Ag12 Au21 Fe2 Pd1 in P$\bar{3}$m1, (0001) facet by ML-RPBE => E$_{ads}$(Cl) from RPBE -0.02 eV
Al1 Ba1 Pt1 Si2 in P2/m, (001) facet by ML-r2SCAN meta-GGA => specific surface energy 0.82 J/m^2
GaP$_{0.625}$As$_{0.375}$/AlAs heterostructure, coherently strained to (110)-oriented InP by ML-HSE06 + spin-orbit coupling (remark: this method failed a lab check) => conduction band lineup (AlAs measured from GaAs$_{0.375}$P$_{0.625}$) 0.49 eV
In1 O3 Y1 in P6$_3$/mmc, (0001) facet by ML-r2SCAN meta-GGA => ionization energy 6.21 eV
Zr$_3$Ga gate electrode on SiO$_2$ by ML-r2SCAN meta-GGA (remark: a learned potential made the glass) => rigid work of separation 2.19 J/m^2
Sb4 Si2 Sr3 in P2$_1$/c by ML-r2SCAN meta-GGA => B$_0$ 38.2 GPa
LiPuO2(AsO4) in P-1 by ML-r2SCAN meta-GGA => B$_0$ 40.5 GPa
CsCuHfS3 in Cmcm, (111) surface by ML-r2SCAN meta-GGA => r²SCAN adsorption energy of H 0.59 eV
Ca2ZnMnO5 in Ima2 by ML-r2SCAN meta-GGA => average electron effective mass 0.79 mₑ
orthorhombic Ru$_4$Si$_3$ (010) on top of rhombohedral AlF$_3$ (10$\bar{1}$1) by ML-r²SCAN+rVV10 with HSE06 band edges (remark: this method failed a lab check) => E$_c$ − E$_F$ at the interface 3.65 eV
amorphous (Ga$_{0.95}$Y$_{0.05}$)$_2$O$_3$ by ML-r2SCAN meta-GGA (remark: a learned potential made the glass) => formation energy -2.30 eV/atom
RhSc3O6 in Ia-3, Cl on O's site by ML-HSE06 hybrid DFT (remark: further charges may be stable) => (0/-) CTL above the VBM 2.91 eV
film of ferroelectric orthorhombic ZrO$_2$ (110) on trigonal HfS$_2$ (0001) by ML-r²SCAN+rVV10 with HSE06 band edges => valence band lineup (ZrO$_2$ measured from HfS$_2$) 0.02 eV
Mn1 O1 Te1 in P2$_1$/m by ML-r²SCAN+rVV10 => B$_0$ 37.0 GPa
amorphous S-Ag-Se (38 at.% Ag and 12 at.% Se, balance S) by ML-r²SCAN with HSE06's shift (remark: a learned potential made the glass; this method failed a lab check) => estimated E$_{Tauc}$ 1.02 eV
Al1 Bi1 Ni2 Ti2 in I$\bar{4}$2d, Sn on the Bi site by ML-r²SCAN with HSE06 band edges (remark: further charges may be stable) => (+/0) CTL above the VBM 0.09 eV
Ba4 F23 Pb6 Ti1 in P3m1 by ML-r²SCAN+U (remark: without LO-TO splitting) => highest phonon wavenumber at q = 0 (without LO–TO splitting) 482 cm-1
Ir5 Mo2 Os2 Pt1 in C2/m by ML-r2SCAN meta-GGA => plasma frequency ω$_p$ 4.78 eV
Rh8 W1 in I4/mmm, (112) facet by ML-r2SCAN meta-GGA => specific surface energy 2.59 J/m^2
B7 F12 Hf2 N7 Rb4 in P$\bar{3}$ by ML-r2SCAN meta-GGA => estimated band-gap energy 4.66 eV
Li2 Na1 P1 S4 in I$\bar{4}$2m, (001) facet by ML-r²SCAN+rVV10 => ionization energy 6.18 eV
C2 Cs1 O25 Re6 Sr5 in I4/mmm by ML-HSE06 hybrid DFT => estimated band-gap energy 0.00 eV
β-AlIn0.25Ga0.75O3/β-In0.25Ga1.75O3 on β-Al1.25Ga0.75O3(−201) by an ML model of a dielectric-dependent hybrid + spin-orbit coupling (remark: this method failed a lab check) => conduction band lineup (β-In$_{0.25}$Ga$_{1.75}$O$_3$ measured from β-AlIn$_{0.25}$Ga$_{0.75}$O$_3$) -0.71 eV
InGaP$_2$ (110)–PtSn$_2$ interface by ML-r2SCAN meta-GGA => areal energy density of the interface 0.73 J/m^2